formula	space group	theory	result
Ni2B3	P63/mmc	ML-r²SCAN	vibrational Helmholtz free energy at 50 K 80.0 meV/atom
rhombohedral Tl2Hg3PdBr8	R-3c	ML-r2SCAN+rVV10	elastic modulus (E) 19.7 GPa